Rough figures, taken from calculations and perturbed at random

fluorite calcium fluoride, H-Y pair (H_i–Y_Ca) by approximate HSE06 hybrid DFT (remark: Y_Ca–H_i(+2) is lower with its parts further apart) => binding energy (positive if they attract) (Y_Ca(+1) + H_i(+1) → Y_Ca–H_i(+2)) -0.62 eV
2H-MoS2 in P63/mmc, W on Mo's site next to interstitial H by approximate HSE06 hybrid DFT => binding energy (positive if they attract) (W_Mo(0) + H_i(0) → W_Mo–H_i(0)) 0.29 eV
zinc-blende SiGe in F-43m, P-P pair (P_Si–P_Ge), atomically ordered alloy by approximate HSE06 hybrid DFT (remark: P_Ge–P_Si can rearrange into a lower defect) => transition level above valence band (+1/0) 0.78 eV
monoclinic HfO2 in P21/c, Al on Hf's site next to N on O's site by approximate HSE06 hybrid DFT => transition level above valence band (+2/-2) 2.26 eV
HfZrO4 (HZO) in Pc, Y-Y pair (Y_Hf–Y_Hf), atomically ordered alloy by approximate HSE06 hybrid DFT (remark: the host may rearrange around Y_Hf–Y_Hf(+2); the host may rearrange around Y_Hf(+1)) => binding energy (positive if they attract) (Y_Hf(+1) + Y_Hf(+1) → Y_Hf–Y_Hf(+2)) 0.18 eV
bixbyite indium oxide, Au_i diffusion, q=+3 by approximate r2SCAN meta-GGA => migration barrier (in all three dimensions) 1.24 eV
θ-alumina in C2/m, vacancy-Si pair (V_Al–Si_Al) by approximate HSE06 hybrid DFT (remark: the host may rearrange around Si_Al–v_Al(+1); the host may rearrange around Si_Al–v_Al(0)) => transition level above valence band (+1/0) 0.41 eV
GaAs (gallium arsenide), O_i diffusion, q=0 by approximate r2SCAN meta-GGA => migration barrier (in all three dimensions) 1.82 eV
MgO (magnesium oxide), diffusion of O-site C via O vacancies, q=0, unpaired electrons: 2 by approximate HSE06 hybrid DFT (remark: If the spin changes on the way, to 0 unpaired electrons, the barrier in r2SCAN could be as low as 3.45 eV; If the spin changes on the way, to 0 unpaired electrons, the barrier in HSE06 could be as low as 3.22 eV) => migration barrier (in all three dimensions) 3.91 eV
α-tin monoxide, N-In pair (N_O–In_Sn) by approximate HSE06 hybrid DFT => binding energy (positive if they attract) (Fermi level at mid-gap) -0.48 eV
orthorhombic yttrium fluoride, S_i diffusion, q=-2 by approximate HSE06 hybrid DFT => migration barrier (within the (1 0 0) plane) 0.67 eV
tetragonal SrTiO3 in I4/mcm, Nb on Ti's site next to a vacancy of Sr by approximate HSE06 hybrid DFT (remark: sensitive to the host's soft mode; the perfect host can distort, which the reference lacks) => binding energy (positive if they attract) (Nb_Ti(+1) + v_Sr(-2) → Nb_Ti–v_Sr(-1)) 0.32 eV
h-BN in P63/mmc, C on B's site next to N on B's site by approximate HSE06 hybrid DFT => transition level above valence band (0/-1) 4.95 eV
bixbyite scandium oxide, vacancy-Si pair (V_O–Si_Sc) by approximate HSE06 hybrid DFT => binding energy (positive if they attract) (Si_Sc(+1) + v_O(+1) → Si_Sc–v_O(+2)) 0.1 eV
ordered zinc-blende InGaAs2, Ge_i diffusion, q=+2 by approximate r2SCAN meta-GGA => migration barrier (within the (0 0 1) plane) 1.16 eV
cubic boron arsenide, vacancy-Si pair (V_B–Si_As) by approximate HSE06 hybrid DFT => binding energy (positive if they attract) (Si_As(-1) + v_B(0) → Si_As–v_B(-1)) 0.38 eV